Rough figures, taken from calculations and perturbed at random

Crystal; Case; Functional; Remark; (−2/−4) transition level above the valence band [eV]
baddeleyite (ZrO2); Ti_Zr–V_Zr complex; approximate HSE06 hybrid DFT; "the host may rearrange around Ti_Zr–v_Zr(-2); Ti_Zr–v_Zr can rearrange into a lower defect"; 2.02